| crystal | symmetry | case | theory | remark | result |
|---|---|---|---|---|---|
| Pm-3m TmAu(110) on P42/nmc ZrO2(100) | - | - | ML-r2SCAN+rVV10 with HSE06 band edges | this method failed a lab check; 4f levels left out | Schottky barrier height for electrons 0.91 eV |
| barium palladium fluoride (BaPdF₄) | Cmc2₁ | - | ML-r2SCAN | - | electron effective mass m* 5.9 mₑ |
| barium palladium phosphide (BaPdP) | P2₁/c | (102̄) face, from the bulk band edges | ML-r2SCAN | - | VBM depth below vacuum 2.79 eV |
| Sr0.5Ca0.5SnO3/Ba0.5Pb0.5TiO3 on PbSnO3(001) | - | - | an ML model of a dielectric-dependent hybrid + spin-orbit coupling | this method failed a lab check | band offset CBM(Ba₀.₅Pb₀.₅TiO₃) − CBM(Sr₀.₅Ca₀.₅SnO₃) -0.37 eV |